# Output of a DFT surrogate for known or invented materials

1. (0001) HgMn2Te2 surface [P-3m1, No. 164]: ML-r²SCAN+rVV10 valence band maximum below the vacuum level 5.26 eV